Learned estimates of DFT results for possibly hypothetical materials (not calculations):

Within ML-r2SCAN with HSE06 band edges, the PdTe2/GaSb (001) interface (remark: this method failed a lab check) is found to have an n-type Schottky barrier height of 0.45 eV.
the ScCu2Ga/AlGaN2 (0001) interface was studied in ML-r2SCAN with HSE06 band edges (remark: this method failed a lab check), where its n-type Schottky barrier height equals 1.70 eV.
the IrGa/Si (110) interface, with Pt segregated at the interface was studied in ML-r2SCAN with HSE06 band edges (remark: this method failed a lab check), where its n-type Schottky barrier height equals 0.71 eV.
the CrSi/Si (001) interface was studied in ML-r2SCAN with HSE06 band edges (remark: this method failed a lab check), where its n-type Schottky barrier height equals 0.59 eV.
the NiP/Si (110) interface, with N segregated at the interface was studied in ML-r2SCAN with HSE06 band edges (remark: this method failed a lab check), where its n-type Schottky barrier height equals 0.51 eV.
Within ML-r2SCAN with HSE06 band edges, the RhIn/InP (110) interface (remark: this method failed a lab check) is found to have an n-type Schottky barrier height of 0.39 eV.
Within ML-r2SCAN with HSE06 band edges, the V3B2/Si (111) interface (remark: this method failed a lab check) is found to have an n-type Schottky barrier height of 0.50 eV.
Within ML-r2SCAN with HSE06 band edges, the Pt3Si/Ge (110) interface (remark: this method failed a lab check) is found to have an n-type Schottky barrier height of 0.64 eV.